Estimated by a model fitted to DFT

According to estimated HSE06, an Al–Cd defect pair (Al_Zr–Cd_Zr) in monoclinic ZrO2 has a pairing energy for (Al_Zr–Cd_Zr)^+1 from Al_Zr^+1 + Cd_Zr^0 (positive if bound) of 1.34 eV.